Machine-learning estimates, not calculations

* Fm-3m Ag(100)/I4$_{1}$md NbAs(101) junction: ML-predicted r²SCAN+rVV10 work of separation 1.95 J/m2
* P4/mmm NbRu(111)/P6$_{3}$/mmc LaSeF(10-14) junction: ML-predicted r²SCAN+rVV10 (remark: this method failed a lab check: work of separation) work of separation 1.9 J/m2
* P4$_{2}$/mnm MgSb$_{2}$O$_{6}$(100)/I4/mmm Ca$_{4}$Sb$_{2}$O(001) junction: ML-predicted r²SCAN+rVV10 work of separation 1.23 J/m2
* Pm-3m Ni$_{3}$Si(100)/Pnma TiSi(210) junction: ML-predicted r²SCAN+rVV10 work of separation 4.69 J/m2
* F-43m GaSb(111)A on Pnma MgB4(100): ML-predicted r²SCAN+rVV10 work of separation 0.82 J/m2
* Ccce AuSn$_{4}$(010)/P4$_{2}$/mnm RuO$_{2}$(100) junction: ML-predicted r²SCAN+rVV10 work of separation 1.25 J/m2
* Im-3m Cr(110)/P3$_{1}$21 GeO$_{2}$(10-10) junction: ML-predicted r²SCAN+rVV10 (remark: this method failed a lab check: work of separation) work of separation 3.41 J/m2
* P63/mmc Ti3AlC2(0001) on P6/mmm NbAu2(10-10): ML-predicted r²SCAN+rVV10 work of separation 4.12 J/m2